Estimates for ideal, clean interfaces

orthorhombic trinickel boride (010) grown on δ-NbN(100) by ML-estimated r2SCAN+rVV10 => work of separation (WoS) 3.42 J m⁻²